Surrogate-model predictions

hexagonal Sc₅Ge₃(101̄0)/hexagonal Hf₅Ge₃(101̄1) interface by estimated r2SCAN+rVV10 → ideal work of separation 3 J/m^2